Neural-network predictions for materials that may not exist (not calculations):

Calculations on Y2AuPt4Ge3 in P-4m2 with ML-r²SCAN yield a plasma frequency of 4.33 eV.
With ML-r²SCAN, we obtain for CaCd3Ag4As4 in P21/m a plasma frequency of 1.04 eV.
Calculations on MgTiPdNi in R-3m with ML-r²SCAN yield a plasma frequency of 3.77 eV.
Calculations on Sr5Cd4Ge in P4/mmm with ML-r²SCAN yield a plasma frequency of 4.26 eV.
With ML-r²SCAN, we obtain for Nb2Ru5B4 in Pbam a plasma frequency of 2.70 eV.
Calculations on Y2SiSe in I41/amd with ML-r²SCAN+rVV10 yield a plasma frequency of 1.79 eV.
Calculations on V2Co2Pt in P4/mbm with ML-r²SCAN yield a plasma frequency of 2.64 eV.
With ML-r²SCAN, we obtain for Y8Sc4Co4Rh2Au3 in Amm2 a plasma frequency of 1.82 eV.